| compound | symmetry | theory | result |
|---|---|---|---|
| YTa3S6 | P63/mcm | ML-HSE06 | electronic part of the relative permittivity (εel) 10.6 |
| Gd2O2(GeN2) | P-3m1 | ML-HSE06 | electronic part of the relative permittivity (εel) 4.87 |
| AuPC2 | I-42d | ML-r2SCAN | optical dielectric constant calculated with r2SCAN 10.5 |
| Mn11As2O16 | C2/m | ML-HSE06 | electronic part of the relative permittivity (εel) 4.26 |
| Sr(HF2)2 | Fddd | ML-r2SCAN | electronic part of the relative permittivity (εel) 2.00 |
| Cu3Ta2O8 | P-1 | ML-HSE06 | electronic part of the relative permittivity (εel) 4.41 |
| Gd5La3O12 | C2 | ML-HSE06, on the structure from r²SCAN | electronic part of the relative permittivity (εel) 3.77 |
| BaCuBSe3 | P21 | ML-HSE06 | electronic part of the relative permittivity (εel) 5.28 |
| Li2ZnSiSeF12 | P-4m2 | ML-r2SCAN | electronic part of the relative permittivity (εel) 2.22 |
| Cs4BeSb2 | R-3m | ML-HSE06 | electronic part of the relative permittivity (εel) 4.83 |
| Rb2Mo3O10 (rubidium trimolybdate) | C2/c | ML-r²SCANh | electronic part of the relative permittivity (εel) 2.90 |
| Ca2GdHg2GaO7 | Ima2 | ML-r²SCAN and HSE06 | electronic part of the relative permittivity (εel) 4.24 |
| Ba6Mg2NiGe6O21 | Ima2 | ML-HSE06 | electronic part of the relative permittivity (εel) 3.05 |
| Lu2Si2O7 (lutetium pyrosilicate) | Fd-3m | ML-HSE06 | electronic part of the relative permittivity (εel) 3.67 |
| BaCa(AlO3)F | Cm | ML-HSE06 | electronic part of the relative permittivity (εel) 3.01 |
| Cu2MnHfS4 | Pc | ML-r2SCAN | electronic part of the relative permittivity (εel) 8.3 |